Surrogate-model predictions

silicon, In at a site normally held by Si as a nearest neighbour of an interstitial Cl atom / ML-predicted HSE06 / binding energy for all-neutral constituents: 1.66 eV
3C-SiC in F-43m, complex of a single F atom replacing Si and substitutional Re on the C site at nearest-neighbour separation / ML-predicted HSE06 / Fermi-level-dependent binding energy at the conduction band's bottom: 4.02 eV